Machine-learning estimates, not calculations

With ML-r²SCAN+rVV10, we obtain for the trigonal MgBe2N2(0001)/orthorhombic SnS(100) interface a work of separation of 0.4 J/m².